ML-r²SCAN+rVV10 gives Co(0001) bonded to orthorhombic perovskite-type YAlO$_{3}$(100) (remark: this method failed a lab check) a work of separation of 1.4 J/m².
ML-r²SCAN+rVV10 gives Ir(111) bonded to Nb-terminated 211 MAX-type Nb$_{2}$AlC(0001) (remark: this method failed a lab check) a work of separation of 6.3 J/m².
ML-r²SCAN+rVV10 predicts that NiAl(110) bonded to rock salt-type ZrC(110) (remark: this method failed a lab check) has a work of separation of 3.6 J/m².
ML-r²SCAN+rVV10 gives Ga(010) on ZrO2-ended BaZrO3(001) (cubic perovskite structure) (remark: this method failed a lab check) a work of separation of 0.9 J/m².
ML-r²SCAN+rVV10 gives K(110) bonded to SiO$_{2}$(110) (rutile type) (remark: this method failed a lab check) a work of separation of 1.0 J/m².
ML-r²SCAN+rVV10 predicts that Bi(0001) bonded to rock salt-type NaCl(001) (remark: this method failed a lab check) has a work of separation of 0.2 J/m².
ML-r²SCAN+rVV10 predicts that Ag(001) bonded to lithiophosphate-type Li$_{3}$PO$_{4}$(110) (remark: this method failed a lab check) has a work of separation of 0.4 J/m².
ML-r²SCAN+rVV10 gives Rh(111) bonded to V-terminated A15-type V$_{3}$Si(001) (remark: this method failed a lab check) a work of separation of 5.3 J/m².
ML-r²SCAN+rVV10 gives Ag(001) on ZnTiO3(0001) (ilmenite structure) (remark: this method failed a lab check) a work of separation of 1.0 J/m².
ML-r²SCAN+rVV10 predicts that Ni(111) bonded to C40-type TaSi$_{2}$(10$\bar{1}$1) (remark: this method failed a lab check) has a work of separation of 4.2 J/m².
ML-r²SCAN+rVV10 gives Pb(001) on TaN(110) (rock salt structure) (remark: this method failed a lab check) a work of separation of 1.9 J/m².
ML-r²SCAN+rVV10 predicts that Cu(001) bonded to rock salt-type NaF(001) (remark: this method failed a lab check) has a work of separation of 0.4 J/m².
ML-r²SCAN+rVV10 predicts that Na(110) on ZrO2(210) (polar orthorhombic hafnia structure) (remark: this method failed a lab check) has a work of separation of 0.9 J/m².
ML-r²SCAN+rVV10 gives NiAl(110) bonded to δ-MoN-type MoN(10$\bar{1}$1) (remark: this method failed a lab check) a work of separation of 3.0 J/m².
ML-r²SCAN+rVV10 predicts that Sb(0001) bonded to TiO$_{2}$(110) (rutile type) (remark: this method failed a lab check) has a work of separation of 0.5 J/m².
ML-r²SCAN+rVV10 predicts that Pb(111) bonded to bismite-type Bi$_{2}$O$_{3}$($\bar{1}$01) (remark: this method failed a lab check) has a work of separation of 0.4 J/m².
ML-r²SCAN+rVV10 predicts that W(110) bonded to rhombohedral oxyfluoride-type YOF(0001) (remark: this method failed a lab check) has a work of separation of 0.6 J/m².
ML-r²SCAN+rVV10 predicts that Fe(110) on BaF2(111) (fluorite structure) (remark: this method failed a lab check) has a work of separation of 0.6 J/m².
ML-r²SCAN+rVV10 gives Ag(111) bonded to MnP-type PtSi(111) (remark: this method failed a lab check) a work of separation of 2.2 J/m².
ML-r²SCAN+rVV10 predicts that Pd(111) bonded to anti-anatase-type Mo$_{2}$N(101) (remark: this method failed a lab check) has a work of separation of 3.5 J/m².
ML-r²SCAN+rVV10 gives Al(111) bonded to β-NaFeO2-type LiGaO$_{2}$(100) (remark: this method failed a lab check) a work of separation of 1.9 J/m².
ML-r²SCAN+rVV10 predicts that Cu3Au(111) on LaScO3(001) (orthorhombic perovskite structure) (remark: this method failed a lab check) has a work of separation of 1.1 J/m².
ML-r²SCAN+rVV10 gives Y(0001) bonded to Ca-terminated orthorhombic perovskite-type CaSnO$_{3}$(010) (remark: this method failed a lab check) a work of separation of 2.0 J/m².
ML-r²SCAN+rVV10 gives Re(0001) on Al-ended Ti2AlC(0001) (211 MAX structure) (remark: this method failed a lab check) a work of separation of 4.2 J/m².